Estimates, from a fitted model

# ML-estimated band-gap energy [electron volts]; ML-estimated heat of formation [eV per atom]; ML-estimated incompressibility [gigapascals]; ML-estimated Debye characteristic temperature [kelvin]; ML-estimated average atomic volume [Å³/atom]
ScNb$_2$NO$_5$: 2.52, -2.86, 197, 540, 11.27
Fe$_{1.962}$Cu$_{0.038}$O$_3$: 2.20, -1.69, 207, 580, 10.14
Mo$_2$Cl$_7$O: 1.67, -1.15, 15.7, 180, 24.0
Na$_{7.36}$Cs$_{0.64}$SnSb$_4$: 0.56, -0.48, 20.7, 190, 32.4
CuCrTe$_2$: 0.19, -0.31, 52, 170, 23.1
SrYb2Ge3O10: 3.94, -2.80, 120, 410, 13.28
orthorhombic Ag$_{2.85}$Rb$_{0.15}$PS$_4$ [Pmn2$_1$]: 2.48, -0.33, 42.0, 190, 21.6
trigonal ErH3: 2.54, -0.62, 89, 420, 9.27